Estimates from a network trained on simulations for possibly hypothetical materials (not simulated directly):

Formula	Theory	Remark	Density [g/cm³]
a-S46Sb44Zr10	ML-r2SCAN+rVV10	a learned potential made the glass	4.58
amorphous Zn59Si28Hf13 oxide	ML-r2SCAN+rVV10	a learned potential made the glass	5.19
amorphous W59Ca41	ML-r²SCAN	a learned potential made the glass	7.93
amorphous Hf51B33Sb16 oxide	ML-r2SCAN+rVV10	a learned potential made the glass	6.73
a-Ge78Sb4Se18	ML-r2SCAN+rVV10	a learned potential made the glass	5.15
a-Ge44Se49Te7	ML-r2SCAN+rVV10	a learned potential made the glass	4.73
amorphous In47Hf31W22 oxide	ML-r2SCAN+rVV10	a learned potential made the glass	7.55
a-Sb31Te69	ML-r2SCAN+rVV10	a learned potential made the glass	5.89
amorphous Sn87Zr8Zn5 oxide	ML-r2SCAN+rVV10	a learned potential made the glass	6.44
Cu26Hf12Mo62 amorphous alloy	ML-r²SCAN	a learned potential made the glass	10.49
a-Sb40Se18Si42	ML-r2SCAN+rVV10	a learned potential made the glass	4.49
a-As6Ga20Ge41Te33	ML-r2SCAN+rVV10	a learned potential made the glass	5.37